Machine-learning estimates for known or invented materials:

ML-r²SCAN+rVV10 with HSE06 band edges gives Mo(111)/single-layer GaS (remark: this method failed a lab check) a Φ_Bn of 1.0 eV.

ML-r²SCAN+rVV10 with HSE06 band edges gives Ti2CCl2/single-layer GaTe (remark: this method failed a lab check) a Φ_Bn of 1.1 eV.

ML-r²SCAN+rVV10 with HSE06 band edges gives NiAl(110)/single-layer HfSe2 (remark: this method failed a lab check) a Φ_Bn of 0.2 eV.

ML-r²SCAN+rVV10 with HSE06 band edges predicts that monolayer MoSSe (Se side down) on Zr(0001) (remark: this method failed a lab check) has a Φ_Bn of 0.7 eV.

ML-r²SCAN+rVV10 with HSE06 band edges gives Ca2N/single-layer WS2 (remark: this method failed a lab check) a Φ_Bn of 0.4 eV.

ML-r²SCAN+rVV10 with HSE06 band edges gives ZrC(100)/single-layer WSi2N4 (remark: this method failed a lab check) a Φ_Bn of 0.7 eV.

ML-r²SCAN+rVV10 with HSE06 band edges gives monolayer phosphorene on Cu(111) (remark: this method failed a lab check) a Φ_Bn of 0.5 eV.

ML-r²SCAN+rVV10 with HSE06 band edges gives Ga(010)/single-layer α-In2Se3 (tetrahedral In down) (remark: this method failed a lab check) a Φ_Bn of 0.3 eV.